Estimates for ideal, clean interfaces

[surrogate r²SCAN+rVV10] Mg2Sn (110) covered by Ir2P (110) (remark: this method failed a lab check: work of separation): work of separation (WoS) = 2.55 J/m²
[surrogate r²SCAN+rVV10] CuCl (100) covered by monoclinic BiVO4 (010): work of separation (WoS) = 0.74 J/m²
[surrogate r²SCAN+rVV10] R-3 NaBiO3(0001) on Fm-3m K2SiF6(111): work of separation (WoS) = 0.6 J/m²
[surrogate r²SCAN+rVV10] LiI (110) covered by Sr (10-10) (remark: this method failed a lab check: work of separation): work of separation (WoS) = 0.36 J/m²
[surrogate r²SCAN+rVV10] SiC2N4 (100) covered by ScPdSb (110): work of separation (WoS) = 1.27 J/m²
[surrogate r²SCAN+rVV10] PdSi (011) covered by TaNi2 (112): work of separation (WoS) = 4 J/m²
[surrogate r²SCAN+rVV10] film of Ce (001) on B-terminated ZrB2 (0001) (remark: this method has passed no lab check, and failed one on pairs that react): interfacial cleavage energy = 5.17 J/m²
[surrogate r²SCAN+rVV10] Pnma IrGe(001) on Pm-3m TlBr(110) (remark: this method failed a lab check: work of separation): work of separation (WoS) = 0.68 J/m²
[surrogate r²SCAN+rVV10] film of RuAl (110) on brookite-structured TiO2 (110) (remark: this method failed a lab check: a work of adhesion's change between two substrates): interfacial cleavage energy = 1.26 J/m²
[surrogate r²SCAN+rVV10] Pm-3m YbIn(100) on R-3m CuCrO2(1-102) (remark: this method failed a lab check: work of separation): work of separation (WoS) = 1.68 J/m²
[surrogate r²SCAN+rVV10] Zr(0001) on ScN(001) (rock salt structure) (remark: this method failed its lab check): interfacial cleavage energy = 2.27 J/m²
[surrogate r²SCAN+rVV10] SrSi6N8 (100) covered by Nb2C (100) (remark: this method failed a lab check: work of separation): work of separation (WoS) = 3.75 J/m²
[surrogate r²SCAN+rVV10] P-3m1 La2O3(0001) on P-3m1 Mg3Sb2(10-11): work of separation (WoS) = 0.87 J/m²
[surrogate r²SCAN+rVV10] BaGeF6 (11-20) covered by β-W (111) (remark: this method failed a lab check: work of separation): work of separation (WoS) = 1.09 J/m²
[surrogate r²SCAN+rVV10] AgLaOS (001) covered by BaWO4 (001): work of separation (WoS) = 0.7 J/m²
[surrogate r²SCAN+rVV10] P-3m1 Ag2F(10-10) on P-62m TaN(11-20): work of separation (WoS) = 1.33 J/m²
[surrogate r²SCAN+rVV10] Ca3GeO (110) covered by SrGa2Te4 (010): work of separation (WoS) = 1.26 J/m²
[surrogate r²SCAN+rVV10] P4/mmm FePt(001) on R-3m MgB9N(10-11) (remark: this method failed a lab check: work of separation): work of separation (WoS) = 3.86 J/m²
[surrogate r²SCAN+rVV10] InP (111)A covered by PdTe2 (0001) (remark: this method failed a lab check: work of separation): work of separation (WoS) = 0.86 J/m²
[surrogate r²SCAN+rVV10] R-3m Bi(0001) on P42/mnm TiO2(110) (remark: this method failed a lab check: work of separation): work of separation (WoS) = 0.37 J/m²
[surrogate r²SCAN+rVV10] Pm-3m NdZn(111) on Pnma Cr3C(010): work of separation (WoS) = 3.78 J/m²
[surrogate r²SCAN+rVV10] FeSe2 (101) covered by VRh3 (100) (remark: this method failed a lab check: work of separation): work of separation (WoS) = 2.76 J/m²
[surrogate r²SCAN+rVV10] Ta2B (211) covered by TmAu (100): work of separation (WoS) = 3.34 J/m²
[surrogate r²SCAN+rVV10] GaO2H (100) covered by TbTe (100) (remark: this method failed a lab check: work of separation): work of separation (WoS) = 0.88 J/m²
[surrogate r²SCAN+rVV10] Pt (100) covered by Cd (10-10): work of separation (WoS) = 3.63 J/m²
[surrogate r²SCAN+rVV10] P4/mmm Sr2Nb5O9(001) on Fdd2 Sr3P4(110) (remark: this method failed a lab check: work of separation): work of separation (WoS) = 1.07 J/m²
[surrogate r²SCAN+rVV10] K2PtS2 (011) covered by Co2MnGe (110) (remark: this method failed a lab check: work of separation): work of separation (WoS) = 0.89 J/m²
[surrogate r²SCAN+rVV10] film of Pd (001) on TiO2-terminated BaTiO3 (001) (remark: this method failed a lab check: a work of adhesion's change between two substrates): interfacial cleavage energy = 1.54 J/m²
[surrogate r²SCAN+rVV10] Cmc21 WP2(111) on Fddd TiSi2(010): work of separation (WoS) = 2.62 J/m²
[surrogate r²SCAN+rVV10] rhombohedral CuAlO2 (01-12) covered by Ca2SiO4 (100): work of separation (WoS) = 0.72 J/m²
[surrogate r²SCAN+rVV10] SrMg2N2 (0001) covered by Ag3Sn (001) (remark: this method failed a lab check: work of separation): work of separation (WoS) = 1.13 J/m²
[surrogate r²SCAN+rVV10] BiNbO4 (010) covered by Co2AlSi2 (01-11) (remark: this method failed a lab check: work of separation): work of separation (WoS) = 0.88 J/m²